| Formula | Symmetry | Case | Theory | Remark | Midgap formation energy [eV] |
|---|---|---|---|---|---|
| SrAlGaSi$_2$O$_8$ | Cc | C-for-O substitution, in the growth that favours it most | ML-r2SCAN with HSE06 band edges | further charges may be stable | 4.56 |